## tetragonal As₆La₆Rh₁₅SrY₅ (P4/mmm)
ML-r2SCAN results
ε_1 at 633 nm: 0.6

## triclinic Ba₄Ni₆O₁₉ (P1̄)
ML-r2SCAN results
T_D: 398 K

## orthorhombic P₂₄RhTa₁₁ (Cmcm)
ML-r2SCAN results
elastic modulus: 266 GPa

## trigonal Co₄Ta₂W₃ (P3̄m1)
ML-r2SCAN results
spin-orbit-corrected formation energy per atom: 0.00 eV/atom

## Ti2CoPd5 (Cmcm)
ML-r2SCAN results
Fermi velocity v_F (rms): 3.17 ×10⁵ m/s

## monoclinic ordered Sr₁.₅Ca₁.₅ZrGa (C2/m)
ML-r2SCAN results
imaginary part of the dielectric constant due to interband transitions at 0.5 eV: 46

## Na3AsS3 (P213)
ML-r2SCAN results
highest thickness coupling coefficient k_t²: 0.22 %

## orthorhombic Be₅NbRh₆ (Immm)
ML-r2SCAN results
solar absorptance α_s (opaque): 43.3 %

## hexagonal Te₂₆VZr₂₇ (P6̄m2)
ML-r2SCAN results
maximum local magnetic moment: 2.17 μ_B

## trigonal As₃Ga (P3̄)
ML-r2SCAN results
calculated density: 5.02 g/cc

## triclinic AgC₂Si₇Sr₃Zr₄ (P1)
ML-r2SCAN results
imaginary part of the dielectric constant due to interband transitions at 0.5 eV: 31.1

## monoclinic Ni₇Si₄Y₃ (C2/m)
ML-r2SCAN results
C12: 97 GPa

## hexagonal Rh₆Sc₂Zr (P6/mmm)
ML-r2SCAN results
N(E_F): 0.653 per eV per atom

## orthorhombic CoO₃Tl₃ (Cmcm)
ML-r2SCAN+U+rVV10 results
separation of the two highest valence bands in the VBM spin channel: 0.029 eV

## Y3AlN4 (Cm)
ML-r2SCAN results
highest thickness coupling coefficient k_t²: 12.45 %

## Sc2ZnSnSe5 (Cmc21)
ML-r2SCAN+rVV10 shifted to the HSE06 gap results
refractive index n in the crystallographic c direction at λ = 589 nm: 3.83